Predictions of a model fitted to DFT for materials that may not exist

Within an ML model of a dielectric-dependent hybrid with spin–orbit coupling, the LaScxIn1−xO3 (x = 0.25)/NaTaxSb1−xO3 (x = 0.25) heterojunction, strained to PrScO3 (001) (remark: this method failed a lab check) is found to have a VBO (LaSc0.25In0.75O3 − NaTa0.25Sb0.75O3) of 0.55 eV.
Within ML-r²SCAN, SrSc3SnSbAs3 (R3m, no. 160) is found to have a predicted band gap of 0.00 eV.
the InxAl1−xAs (x = 0.75)/AlAs1−xPx (x = 0.125) heterojunction, strained to GaAs (001) was studied in ML-HSE06 with spin–orbit coupling (remark: this method failed a lab check), where its VBO (In0.75Al0.25As − AlAs0.875P0.125) equals 0.73 eV.
a-Si0.77B0.23O0.343N1.028 was studied in ML-r²SCAN+rVV10 (remark: a learned potential made the glass), where its dens. equals 2.76 g/cm³.
Within ML-r²SCAN, the Fe3Os/ZrO2 interface (remark: a learned potential made the glass; this method failed a lab check) is found to have an effective workfunction Φ_eff of 4.40 eV.
KAu2(SeO4)2(OH)2 (C2/m, no. 12) was studied in ML-r²SCAN and HSE06, where its optical dielectric constant equals 3.68.
Within ML-r²SCAN, Pr2HfO5 (C2/c) is found to have a static ε_r of 25.8.
a-Al0.58Y0.3Hf0.12O1.174N0.258 was studied in ML-r²SCAN with HSE06's shift (remark: a learned potential made the glass; this method failed a lab check), where its predicted Tauc optical gap equals 4.53 eV.
Ra2YNbO6 (Cm) was studied in ML-HSE06, where its optical dielectric constant equals 4.24.
Si replacing Al (Si_Al) in Al5C3N (P6_3/mmc, no. 194) (growth conditions giving the lowest defect formation energy) was studied in ML-r²SCAN with HSE06 band edges (remark: further charges may be stable), where its energy of defect formation with the Fermi level at the gap centre equals -0.33 eV.
Within ML-r²SCAN, ZnZrBr6 (110) (Fm-3m, no. 225) is found to have a valence band maximum below the vacuum level of 7.32 eV.
FeCoAs2 (Pmn2_1, no. 31) was studied in ML-r²SCAN, where its electron-phonon resistivity at 300 K equals 32.2 μΩ·cm.